crystal; space group; system; theory; remark; result
K2MoO3; P21/c; -; ML-r²SCAN; without LO-TO splitting; highest optical phonon frequency at Γ 805 cm⁻¹
glassy Si0.69Al0.31O0.87N0.65; -; -; ML-r²SCAN; a learned potential made the glass; low-frequency dielectric constant 7.20
amorphous Cu62Ta35Ir3 oxynitride with 35% N; -; -; ML-r²SCAN; a learned potential made the glass; low-frequency dielectric constant 19.5
GeMoO4; C2/m; neutral O vacancy defect, O-rich conditions; ML-r²SCAN; -; ΔE_f 4.71 eV
Pb2Nb5O9; P4/mmm; O vacancy migration, path: the easiest; ML-r²SCAN on a learned potential's paths; -; diffusion energy barrier 1.00 eV
Ca2IrAl; R3m; -; ML-r²SCAN+rVV10; -; ħω_p 3.98 eV
Ca2Si5N8; Cc; (010) surface, from the bulk band edges; ML-HSE; -; VBM depth below vacuum 5.82 eV
RbK2VSe3S; Pnma; -; ML-r²SCAN+rVV10; -; elastic shear modulus 9.1 GPa
Yb4Mg3H14; P-62m; -; ML-HSE; -; estimated band-gap energy 1.90 eV
Bi2Sb4Te9; P-3m1; Te vacancy; ML-DD-RSH-CAM; further charges may be stable; transition level ε(0/−1) measured from the VBM 0.25 eV
glassy SnO2–SiO2–ZnO–Ga2O3 (38 mol% SnO2, 30.4 mol% SiO2, 22.8 mol% ZnO, 8.7 mol% Ga2O3); -; -; ML-r²SCAN; a learned potential made the glass; low-frequency dielectric constant 10.4
(001) Pb3ZrO surface; Cm; -; an ML model of the study of adsorption in HSE06 (starting from r²SCAN's structures); -; HSE06 adsorption energy of Cl -0.76 eV
Sr2ZnSi2Sn2O11; Cm; (001) surface; ML-r²SCAN+rVV10; -; γ_surf 1.30 J m⁻²
Sr8PdGe2; C2/m; -; ML-r²SCAN; -; ħω_p 1.47 eV
LaTa2SiB2; P4/mmm; -; ML-r²SCAN; -; mean linear CTE at 300 K 6.4 ppm/K
Rh4In3Sn; I4/mmm; -; ML-r²SCAN; -; B_0 172 GPa